Machine-learning estimates, not calculations

formula; space group; system; method; remark; result
low quartz (SiO2); -; Y-Li pair (Y_{Si}–Li_{i}); ML-estimated HSE06 hybrid DFT; shallow levels aren't counted; trap level Et − Ev (+1/0) 1.15 eV
monoclinic ZnGaInO4; P2/m; Sc-Ta pair (ScGa–TaZn), an ordered alloy; surrogate HSE06 hybrid DFT; -; complex binding energy for Fermi level at the valence band maximum (isolated defects minus complex) 0.12 eV
beta-Ga2O3; C2/m; interstitial N next to interstitial O; estimated HSE06 hybrid DFT; -; complex binding energy for N_{i}^{•} + O_{i}^{×} -> (N_{i}-O_{i})^{•} (isolated defects minus complex) 0.79 eV
beta-Si3N4; -; Hf-Re pair (HfSi–ReSi); estimated HSE06 hybrid DFT; shallow levels aren't counted; trap depth Ec − Et (0/−1) 1.92 eV
GaN; -; substitutional Ag on the Ga site adjacent to an interstitial vanadium atom; surrogate HSE06 hybrid DFT; shallow levels aren't counted; trap level Et − Ev (+1/0) 2.06 eV
TaN; P-6m2; Co migration by the vacancy mechanism, WC-type, on N's site, paired with a vacancy of N; ML-predicted r2SCAN meta-GGA; -; migration barrier 4.79 eV
3C-SiC; F-43m; migration of the Nb_{Si}–V_{Si} pair, 3+ charge state; estimated r2SCAN meta-GGA; -; migration barrier 4.81 eV
theta-Al2O3; C2/m; Co-Na pair (Co_{i}–Na_{i}); estimated HSE06 hybrid DFT; -; complex binding energy for Co_{i}^{•} + Na_{i}^{•} -> (Co_{i}-Na_{i})^{••} (isolated defects minus complex) -0.38 eV
ZnTe; -; Fe-Li pair (FeZn–LiZn); surrogate HSE06 hybrid DFT; -; complex binding energy for Fe_{Zn}^{•} + Li_{Zn}′ -> (Fe_{Zn}-Li_{Zn})^{×} (isolated defects minus complex) 0.35 eV
tetragonal TiSrO3; -; Ag-vacancy pair (AgSr–VO); ML-estimated HSE06 hybrid DFT; shallow levels aren't counted; trap level Et − Ev (+2/+1) 0.62 eV
GaAs; -; Ga-Nb pair (GaAs–NbGa); ML-HSE06 hybrid DFT; -; complex binding energy for Ga_{As}′′ + Nb_{Ga}^{×} -> (Ga_{As}-Nb_{Ga})′′ (isolated defects minus complex) 0.63 eV
zinc blende SiGe; -; Bi-N pair (BiGe–NGe), an ordered alloy; estimated HSE06 hybrid DFT; -; complex binding energy for Bi_{Ge}^{•} + N_{Ge}^{×} -> (Bi_{Ge}-N_{Ge})^{•} (isolated defects minus complex) 0.33 eV
AlN; -; vacancy-C pair (V_{N}–C_{i}); estimated HSE06 hybrid DFT; -; complex binding energy for V_{N}^{•} + C_{i}′ -> (V_{N}-C_{i})^{×} (isolated defects minus complex) 3.09 eV
hexagonal La2O3; -; Al-Ca pair (AlLa–CaLa); estimated HSE06 hybrid DFT; -; complex binding energy for Al_{La}^{•} + Ca_{La}′ -> (Al_{La}-Ca_{La})^{×} (isolated defects minus complex) 0.23 eV
tetragonal rutile SnO2; -; B-Si pair (BSn–SiSn); ML-predicted HSE06 hybrid DFT; shallow levels aren't counted; trap level Et − Ev (0/−1) 1.35 eV
Si2N2O; Cmc21; Al migration by the interstitial mechanism, orthorhombic, charge 0; surrogate r2SCAN meta-GGA; -; migration barrier 0.77 eV